Estimated by a model fitted to DFT

| compound | theory | remark | W_sep [J/m²] |
|---|---|---|---|
| cubic TiNiSn (100) covered by cubic Cr (100) | ML-r2SCAN+rVV10 | this method failed a lab check: work of separation | 2.73 |
| orthorhombic VB (010) covered by TaN (112̄0) [P6̄2m] | ML-r2SCAN+rVV10 | - | 5.35 |
| TaN (112̄0) [P6̄2m] covered by cubic Co (111) | ML-r2SCAN+rVV10 | - | 2.95 |
| orthorhombic Ga (001) covered by hexagonal Sr (0001) | ML-r2SCAN+rVV10 | - | 2.12 |
| P4/mbm YB4(110) on Pm-3m NbO(100) | ML-r2SCAN+rVV10 | - | 3.73 |
| monoclinic ZrTe₃ (001) covered by hexagonal Ti₂InN (0001) | ML-r2SCAN+rVV10 | - | 2.42 |
| orthorhombic LaGaO₃ (001) covered by orthorhombic Ag₂SO₄ (011) | ML-r2SCAN+rVV10 | - | 1.26 |
| hexagonal TaSi₂ (0001) covered by tetragonal CuAu (001) | ML-r2SCAN+rVV10 | - | 3.78 |
| tetragonal SnO (001) covered by cubic Ba₃SnO (110) | ML-r2SCAN+rVV10 | this method failed a lab check: work of separation | 0.47 |
| tetragonal TaMoN (001) covered by cubic ThSe (100) | ML-r2SCAN+rVV10 | - | 1.52 |
| cubic SiC₂N₄ (110) covered by hexagonal Pt₂Si₃ (0001) | ML-r2SCAN+rVV10 | this method failed a lab check: work of separation | 0.8 |
| Fd-3m NdMg2(111) on Fd-3m LiGa(100) | ML-r2SCAN+rVV10 | - | 1.88 |
| cubic NdHg (111) covered by cubic CuAu₃ (100) | ML-r2SCAN+rVV10 | - | 2.5 |
| cubic Co₂MnGa (100) covered by cubic Ta (100) | ML-r2SCAN+rVV10 | - | 5.09 |
| I41/amd WB(001) on Fm-3m PbS(110) | ML-r2SCAN+rVV10 | this method failed a lab check: work of separation | 1.22 |
| tetragonal Ta₂Ni (101) covered by cubic CoAl (110) | ML-r2SCAN+rVV10 | - | 4.6 |
| hexagonal Nb₃S₄ (101̄0) covered by hexagonal BaAg₅ (112̄1) | ML-r2SCAN+rVV10 | - | 1.39 |
| monoclinic Ti₈Se₃ (001) covered by tetragonal Ta₂Ni (110) | ML-r2SCAN+rVV10 | - | 3.84 |
| tetragonal Ba₂OTe (001) covered by cubic PdGa (110) | ML-r2SCAN+rVV10 | this method failed a lab check: work of separation | 0.82 |
| I41/amd Mo2N(100) on P63/mmc Tc(10-10) | ML-r2SCAN+rVV10 | - | 4.29 |
| hexagonal ZnO (101̄0) covered by tetragonal PrOBr (001) | ML-r2SCAN+rVV10 | - | 0.39 |
| tetragonal Nb₅Si₃ (110) covered by cubic NbRh₃ (100) | ML-r2SCAN+rVV10 | - | 4.61 |
| hexagonal MoP (101̄0) covered by cubic Cu (111) | ML-r2SCAN+rVV10 | - | 3.11 |
| hexagonal Li₃P (101̄0) covered by cubic KCl (100) | ML-r2SCAN+rVV10 | - | 0.29 |